Q: What does ML-r2SCAN, quasi-harmonic to first order give for ErMn2Au2 [I4/mmm]?
A: The mean linear thermal expansion coefficient at 300 K from r2SCAN is 13.1 ×10⁻⁶ K⁻¹.

Q: What does ML-r2SCAN, quasi-harmonic to first order give for V5MoCr6 [Cmmm]?
A: The mean linear thermal expansion coefficient at 300 K from r2SCAN is 9.3 ×10⁻⁶ K⁻¹.

Q: What does ML-r2SCAN meta-GGA give for ordered Hf2.5Zr2.5Bi3 [P63/mcm]?
A: The orientation-averaged linear expansion coefficient α(300 K) is 10.3 ×10⁻⁶ K⁻¹.

Task: estimate the ML-r2SCAN meta-GGA result for Sc4Co14As7N [Pnnm].
Answer: orientation-averaged linear expansion coefficient α(300 K) 12.1 ×10⁻⁶ K⁻¹

Q: What does ML-r2SCAN, quasi-harmonic to first order give for HgCaF4 [I41/amd]?
A: The mean linear thermal expansion coefficient at 300 K from r2SCAN is 18.1 ×10⁻⁶ K⁻¹.

Q: What does ML-r2SCAN meta-GGA give for Sr6CrSi4 [Fd-3m]?
A: The orientation-averaged linear expansion coefficient α(300 K) is 13.9 ×10⁻⁶ K⁻¹.

Task: estimate the ML-r2SCAN, quasi-harmonic to first order result for MgSnTeO6 [P42nm].
Answer: mean linear thermal expansion coefficient at 300 K from r2SCAN 4.9 ×10⁻⁶ K⁻¹

Task: estimate the ML-r2SCAN meta-GGA result for ordered Al0.25Ga0.75CoB [C2/c].
Answer: orientation-averaged linear expansion coefficient α(300 K) 9.6 ×10⁻⁶ K⁻¹

Task: estimate the ML-r2SCAN, quasi-harmonic to first order result for YNi2RuB [P4/mmm].
Answer: mean linear thermal expansion coefficient at 300 K from r2SCAN 8.9 ×10⁻⁶ K⁻¹

Q: What does ML-r2SCAN, quasi-harmonic to first order give for Ge3Se4 [C2/m]?
A: The mean linear thermal expansion coefficient at 300 K from r2SCAN is 17.4 ×10⁻⁶ K⁻¹.

Task: estimate the ML-r2SCAN meta-GGA result for Ti2IrN [P63/mmc].
Answer: orientation-averaged linear expansion coefficient α(300 K) 7.9 ×10⁻⁶ K⁻¹

Q: What does ML-r2SCAN, quasi-harmonic to first order give for La3AlP [Pm-3m]?
A: The mean linear thermal expansion coefficient at 300 K from r2SCAN is 8.5 ×10⁻⁶ K⁻¹.

Task: estimate the ML-r2SCAN, quasi-harmonic to first order result for Ca2ZnSi2 [P4/mmm].
Answer: mean linear thermal expansion coefficient at 300 K from r2SCAN 15.5 ×10⁻⁶ K⁻¹

Q: What does ML-r2SCAN meta-GGA give for ScPd9Zn2 [P4/mmm]?
A: The orientation-averaged linear expansion coefficient α(300 K) is 13.2 ×10⁻⁶ K⁻¹.

Q: What does ML-r2SCAN+U give for NbV2Zn5O11 [P2/m]?
A: The orientation-averaged linear expansion coefficient α(300 K) is 7.6 ×10⁻⁶ K⁻¹.

Q: What does ML-r2SCAN meta-GGA give for Hf10AgC9 [R-3m]?
A: The orientation-averaged linear expansion coefficient α(300 K) is 6.4 ×10⁻⁶ K⁻¹.

Task: estimate the ML-r2SCAN meta-GGA result for Ba3Ca8YTi2O15 [P4/mmm].
Answer: orientation-averaged linear expansion coefficient α(300 K) 12.2 ×10⁻⁶ K⁻¹

Task: estimate the ML-r2SCAN, quasi-harmonic to first order result for Zn2Si [Cmcm].
Answer: mean linear thermal expansion coefficient at 300 K from r2SCAN 21.9 ×10⁻⁶ K⁻¹

Q: What does ML-r2SCAN meta-GGA give for SrCa3O4 [C2/m]?
A: The orientation-averaged linear expansion coefficient α(300 K) is 12.5 ×10⁻⁶ K⁻¹.

Q: What does ML-r2SCAN, quasi-harmonic to first order give for Ni2RhSn4 [R-3m]?
A: The mean linear thermal expansion coefficient at 300 K from r2SCAN is 12.1 ×10⁻⁶ K⁻¹.

Task: estimate the ML-r2SCAN meta-GGA result for InHgGe2 [Pnnm].
Answer: orientation-averaged linear expansion coefficient α(300 K) 16.3 ×10⁻⁶ K⁻¹

Task: estimate the ML-r2SCAN, quasi-harmonic to first order result for PaAl5V2BMo2 [Imm2].
Answer: mean linear thermal expansion coefficient at 300 K from r2SCAN 7.8 ×10⁻⁶ K⁻¹

Q: What does ML-r2SCAN, quasi-harmonic to first order give for Mg3TiAl3 [P6mm]?
A: The mean linear thermal expansion coefficient at 300 K from r2SCAN is 15.0 ×10⁻⁶ K⁻¹.

Q: What does ML-r2SCAN, quasi-harmonic to first order give for ScBO3 [Pbcn]?
A: The mean linear thermal expansion coefficient at 300 K from r2SCAN is 5.2 ×10⁻⁶ K⁻¹.

Q: What does ML-r2SCAN meta-GGA give for SrPd2P2 [I4/mmm]?
A: The orientation-averaged linear expansion coefficient α(300 K) is 17.7 ×10⁻⁶ K⁻¹.

Q: What does ML-r2SCAN, quasi-harmonic to first order give for B2SeS2 [P321]?
A: The mean linear thermal expansion coefficient at 300 K from r2SCAN is 11.2 ×10⁻⁶ K⁻¹.

Q: What does ML-r2SCAN, quasi-harmonic to first order give for Ni4Zn [P213]?
A: The mean linear thermal expansion coefficient at 300 K from r2SCAN is 12.6 ×10⁻⁶ K⁻¹.

Q: What does ML-r2SCAN, quasi-harmonic to first order give for CrN [P-62m]?
A: The mean linear thermal expansion coefficient at 300 K from r2SCAN is 5.5 ×10⁻⁶ K⁻¹.

Task: estimate the ML-r2SCAN meta-GGA result for Ba3Te2O [Fmm2].
Answer: orientation-averaged linear expansion coefficient α(300 K) 15.3 ×10⁻⁶ K⁻¹

Q: What does ML-r2SCAN, quasi-harmonic to first order give for Ca8Mn3V3O20 [C2/m]?
A: The mean linear thermal expansion coefficient at 300 K from r2SCAN is 10.9 ×10⁻⁶ K⁻¹.

Task: estimate the ML-r2SCAN, quasi-harmonic to first order result for BaCa2La3In6Co3Os3 [I-4m2].
Answer: mean linear thermal expansion coefficient at 300 K from r2SCAN 12.0 ×10⁻⁶ K⁻¹

Q: What does ML-r2SCAN, quasi-harmonic to first order give for K2Rb2BiC2O8 [C2/c]?
A: The mean linear thermal expansion coefficient at 300 K from r2SCAN is 23.4 ×10⁻⁶ K⁻¹.